Estimates, from a fitted model

Columns: ML-estimated index of refraction; ML-estimated Youngs modulus [GPa]; ML-estimated fusion temperature [K]
K2NiH12Se2O14 | 1.52, 31.7, 620
Cd0.91Fe0.09Al2O4 | 1.81, 203, 2000
K3SiF7 | 1.35, 37.7, 900
CaTiSi2O7 | 1.80, 180, 1700
TeO2Cl6F8 | 1.65, 13.2, 240
As2Se2O9 | 1.84, 79, 840
Hf0.76Y0.24O1.9 | 2.07, 243, 2600
K3FeC6O6 | 1.64, 40.6, 880
Ca0.97Fe0.03O | 1.84, 183, 2600
KSm(WO4)2 | 2.03, 98, 1600
LaScS3 | 2.74, 93, 1800
RbAlSi2O6 | 1.55, 98, 1600
Mo(HC)2 | 2.83, 119, 1000
Mn0.833Fe0.147Er0.01Sn0.97Sc0.04Al2O6 | 1.91, 238, 1800
Ni2Cu(AsS4)2 | 2.94, 60, 880
RbY6InS11 | 2.39, 68, 1700